Surrogate-model predictions

At the ML-estimated HSE06 level, a complex of a Mg-on-Ga substitution and a Se-on-O substitution (Mg(Ga)–Se(O)) in monoclinic gallium sesquioxide shows a binding energy of the complex ((Mg(Ga)–Se(O)) (q = +3) from Mg(Ga) (q = -1) + Se(O) (q = +4), positive = bound) of 2.1 eV.
At the ML-predicted HSE06 level, a complex of a Sr-on-W substitution and F in an interstitial position (Sr(W)–F(i)) in 2H-tungsten(IV) sulfide (space group P6_3/mmc) shows a binding energy of the complex (Fermi energy at the valence band edge, positive = bound) of 1.18 eV.
According to surrogate HSE06, a complex of a Si-on-Ti substitution and a Zn-on-Sr substitution (Si(Ti)–Zn(Sr)) in tetragonal strontium titanium trioxide has a binding energy of the complex (Fermi level at the host's own trapped hole's level, positive = bound) of 0.12 eV.
At the ML-predicted HSE06 level, Br on Se's site next to interstitial K in 2H-WSe2 (space group P63/mmc) shows a binding energy of the complex (Fermi energy at mid-gap, positive = bound) of -0.41 eV.
According to ML-predicted HSE06, a complex of a S-on-O substitution and C in an interstitial position (S(O)–C(i)) in bixbyite diindium trioxide (space group Ia-3) has a binding energy of the complex ((S(O)–C(i)) (q = +4) from S(O) (q = 0) + C(i) (q = +4), positive = bound) of 0.22 eV.
At the ML-HSE06 level, a complex of substitutional Bi and substitutional N (Bi(Ge)–N(Ge)) in diamond-cubic germanium (space group Fd-3m) shows a binding energy of the complex ((Bi(Ge)–N(Ge)) (q = 0) from Bi(Ge) (q = +1) + N(Ge) (q = -1), positive = bound) of 1.32 eV.
At the ML-HSE06 level, a complex of a Hf-on-Al substitution and a Zr-on-Al substitution (Hf(Al)–Zr(Al)) in zinc-blende aluminium arsenide shows a binding energy of the complex (Fermi energy at mid-gap, positive = bound) of -0.22 eV.
According to surrogate HSE06, a complex of Cr in an interstitial position and K in an interstitial position (Cr(i)–K(i)) in monoclinic zirconium(IV) oxide (space group P2_1/c) has a binding energy of the complex ((Cr(i)–K(i)) (q = +3) from Cr(i) (q = +2) + K(i) (q = +1), positive = bound) of -0.15 eV.
At the surrogate HSE06 level, a complex of a La-on-Hf substitution and F in an interstitial position (La(Hf)–F(i)) in ferroelectric orthorhombic hafnium(IV) oxide shows a binding energy of the complex (Fermi energy at the conduction band edge, positive = bound) of 0.47 eV.
At the ML-predicted HSE06 level, a complex of an Al-on-La substitution and a Cl-on-O substitution (Al(La)–Cl(O)) in hexagonal lanthanum sesquioxide shows a binding energy of the complex ((Al(La)–Cl(O)) (q = 0) from Al(La) (q = -1) + Cl(O) (q = +1), positive = bound) of 0.93 eV.
At the ML-predicted HSE06 level, a complex of an Ag-on-Mo substitution and a Cl-on-S substitution (Ag(Mo)–Cl(S)) in molybdenite (moly disulfide) (space group P6_3/mmc) shows a binding energy of the complex ((Ag(Mo)–Cl(S)) (q = -1) from Ag(Mo) (q = -2) + Cl(S) (q = +1), positive = bound) of 1.63 eV.
According to ML-estimated HSE06, a complex of a Si-on-Zn substitution and a native Te interstitial (Si(Zn)–Te(i)) in sphalerite zinc telluride has a binding energy of the complex ((Si(Zn)–Te(i)) (q = +2) from Si(Zn) (q = +2) + Te(i) (q = 0), positive = bound) of 0.44 eV.